Surrogate-model predictions

ZnO (zinc oxide), F diffusing interstitially, singly positive; ML-predicted r2SCAN; migration barrier: 1.37 eV
zinc-blende Si0.5Ge0.5, C–Zn defect pair (CSi–ZnSi), alloy with ordered site occupancy; ML-predicted HSE06; association energy for C_Si^× + Zn_Si′′ -> (C_Si-Zn_Si)′′ (energy released on pairing): 0.14 eV
Si (silicon), S–Cr defect pair (S_Si–Cr_i); surrogate HSE06 (remark: shallow levels aren't counted); (+1/0) thermodynamic transition level above the valence band edge: 0.97 eV
alpha-quartz silica, Ga–K defect pair (Ga_O–K_i); estimated HSE06 (remark: shallow levels aren't counted); (+3/+2) thermodynamic transition level above the valence band edge: 1.37 eV
monoclinic HfO2 [P21/c], interstitial H next to interstitial K; ML-HSE06; association energy for neutral defects (energy released on pairing): 3.44 eV
zinc-blende InP [F-43m], Ca on In's site next to Y on In's site; ML-predicted HSE06; association energy for neutral defects (energy released on pairing): -0.04 eV
ZrSiO4 [I41/amd], As on Zr's site next to Cd on Zr's site; ML-estimated HSE06; association energy for neutral defects (energy released on pairing): 3.67 eV
GaN (gallium nitride), Y–Be defect pair (Y_Ga–Be_i); ML-estimated HSE06; association energy for neutral defects (energy released on pairing): 0.37 eV
tetragonal ZrO2 (zirconia) [P4_2/nmc, #137], Pt diffusing interstitially, tetragonal, net charge 0; surrogate r2SCAN; migration barrier: 1.52 eV
beta-Ga2O3 [C2/m], Mg on Ga's site next to Na on Ga's site; surrogate HSE06 (remark: shallow levels aren't counted); (-1/-2) thermodynamic transition level above the valence band edge: 1.65 eV
Ge (germanium), diffusion of the Co_Ge-V_Ge complex, doubly negative; ML-estimated r2SCAN; migration barrier: 0.97 eV
cubic Y2O3 [Ia-3], As on O's site next to Ca on Y's site; estimated HSE06 (remark: shallow levels aren't counted); (+2/+1) thermodynamic transition level above the valence band edge: 2.2 eV
CdTe (cadmium telluride), Hf diffusing interstitially, triply positive; ML-predicted r2SCAN; migration barrier: 1.31 eV
monoclinic InGaZnO4 (IGZO) [P2/m, #10], As–B defect pair (AsO–BIn), alloy with ordered site occupancy; ML-estimated HSE06; association energy for As_O^••••• + B_In^× -> (As_O-B_In)^••••• (energy released on pairing): 2.5 eV
α-alumina, Fe–Nb defect pair (FeAl–NbAl); surrogate HSE06; association energy for Fe_Al′ + Nb_Al^• -> (Fe_Al-Nb_Al)^× (energy released on pairing): 1.06 eV
monoclinic ordered Hf0.5Zr0.5O2 [Pc, #7], Lu–Sr defect pair (LuHf–SrHf), alloy with ordered site occupancy; ML-predicted HSE06; association energy for Lu_Hf′ + Sr_Hf′′ -> (Lu_Hf-Sr_Hf)′′′ (energy released on pairing): -0.33 eV
rhombohedral lanthanum aluminate, P–vacancy defect pair (PAl–VAl); estimated HSE06 (remark: shallow levels aren't counted); (+3/+2) thermodynamic transition level above the valence band edge: 0.35 eV
alpha-quartz germanium dioxide, Li–P defect pair (LiGe–PGe); ML-HSE06; association energy for Li_Ge′ + P_Ge^• -> (Li_Ge-P_Ge)^× (energy released on pairing): 1.56 eV
2H-WSe2 [P63/mmc], La on W's site next to Nb on W's site; ML-HSE06; association energy for Fermi energy at the conduction band edge (energy released on pairing): -0.77 eV
β-silicon nitride, Be–C defect pair (BeSi–CN); surrogate HSE06 (remark: shallow levels aren't counted); (+3/+2) thermodynamic transition level above the valence band edge: 0.47 eV
cubic C (carbon) [Fd-3m, #227], As–Cl defect pair (AsC–ClC); estimated HSE06 (remark: shallow levels aren't counted); (+1/0) thermodynamic transition level below the conduction band edge: 2.73 eV
4H-silicon carbide, As–In defect pair (AsSi–InC); surrogate HSE06; association energy for neutral defects (energy released on pairing): 2.61 eV
bixbyite indium oxide, As–Zr defect pair (AsIn–ZrIn); ML-HSE06 (remark: shallow levels aren't counted); (+3/+1) thermodynamic transition level above the valence band edge: 1.94 eV
zinc-blende GaP [F-43m], Ti on Ga's site next to Ti on Ga's site; ML-HSE06; association energy for Ti_Ga^× + Ti_Ga^• -> (Ti_Ga-Ti_Ga)^• (energy released on pairing): 0.16 eV